Nb$_5$Zn [Pmmn], Zn–Nb exchange defect, charge: 0 / ML-r²SCAN / ΔE for site exchange of a nearby atom pair: 0.27 eV
Sr$_3$CaSn$_2$Ge$_6$O$_{20}$ [P2/m], Sr–Ge exchange defect, charge: 0 / ML-r²SCAN / ΔE for site exchange of a nearby atom pair: 4.55 eV
Y3BiO3 [C2/m], Bi and Y on each other's sites, charge: 0 / ML-r²SCAN / ΔE for site exchange of a nearby atom pair: 6.11 eV
Zr3RuO8 [Immm], Ru and Zr on each other's sites, charge: 0 / ML-r²SCAN / ΔE for site exchange of a nearby atom pair: 0.33 eV
UCoHf4 [P-62m], Hf and Co on each other's sites, charge: 0 / ML-r²SCAN / ΔE for site exchange of a nearby atom pair: 2.06 eV
AgCd$_2$AlS$_4$ [Pmn2$_1$], Ag–Cd exchange defect, charge: 0 / ML-r²SCAN / ΔE for site exchange of a nearby atom pair: 0.36 eV
Zr$_5$Ga$_3$C [P6$_3$/mcm], Ga–Zr exchange defect, charge: 0 / ML-r²SCAN / ΔE for site exchange of a nearby atom pair: 2.64 eV
Ag$_3$NWO$_3$ [R3c], N–O exchange defect, charge: 0 / ML-r²SCAN / ΔE for site exchange of a nearby atom pair: 1.72 eV
Zr$_5$P$_2$Te$_4$ [R$\bar{3}$m], Te–P exchange defect, charge: 0 / ML-r²SCAN / ΔE for site exchange of a nearby atom pair: 1.71 eV
La$_3$Ge [P4$_2$/n], Ge–La exchange defect, charge: 0 / ML-r²SCAN / ΔE for site exchange of a nearby atom pair: 2.78 eV
K3NbO4 [I-43m], K and Nb on each other's sites, charge: 0 / ML-r²SCAN / ΔE for site exchange of a nearby atom pair: 3.69 eV
BaCaBe$_2$Ir$_2$ [P$\bar{3}$m1], Ca–Ir exchange defect, charge: 0 / ML-r²SCAN / ΔE for site exchange of a nearby atom pair: 3.66 eV
ErZn$_{11}$Ga [P$\bar{1}$], Ga–Zn exchange defect, charge: 0 / ML-r²SCAN / ΔE for site exchange of a nearby atom pair: -0.05 eV
BaRa$_2$Pt$_6$S$_{12}$ [P2$_1$/m], Ra–S exchange defect, charge: 0 / ML-r2SCAN+rVV10 / ΔE for site exchange of a nearby atom pair: 4.27 eV
zirconium trialuminide [I4/mmm], Al–Zr exchange defect, charge: 0 / ML-r²SCAN / ΔE for site exchange of a nearby atom pair: 2.65 eV
Zr2NTe2 [P-3m1], Te and Zr on each other's sites, charge: 0 / ML-r²SCAN / ΔE for site exchange of a nearby atom pair: 6.52 eV
NiAu [Pm$\bar{3}$m], Ni–Au exchange defect, charge: 0 / ML-r²SCAN / ΔE for site exchange of a nearby atom pair: 0.35 eV
Mg$_2$SnGeP$_4$ [I$\bar{4}$], Ge–Sn exchange defect, charge: 0 / ML-r²SCAN / ΔE for site exchange of a nearby atom pair: 0.11 eV
double perovskite Sr$_2$YbIrO$_6$, Yb–Ir exchange defect, charge: 0 / ML-r²SCAN / ΔE for site exchange of a nearby atom pair: 1.89 eV
Sn$_8$Bi [I4/mmm], Sn–Bi exchange defect, charge: 0 / ML-r²SCAN / ΔE for site exchange of a nearby atom pair: 0.01 eV
TbCr$_2$Si$_2$ [I4/mmm], Si–Cr exchange defect, charge: 0 / ML-r²SCAN / ΔE for site exchange of a nearby atom pair: 2.50 eV
B$_8$Sb$_3$As$_4$P [Pmc2$_1$], B–As exchange defect, charge: 0 / ML-r²SCAN / ΔE for site exchange of a nearby atom pair: 1.99 eV
Y$_5$In$_3$Si$_3$Ge$_2$ [P6$_3$/mcm], Si–Y exchange defect, charge: 0 / ML-r²SCAN / ΔE for site exchange of a nearby atom pair: 3.45 eV
Y$_2$NiP$_3$ [P6/mmm], Ni–P exchange defect, charge: 0 / ML-r²SCAN / ΔE for site exchange of a nearby atom pair: 2.25 eV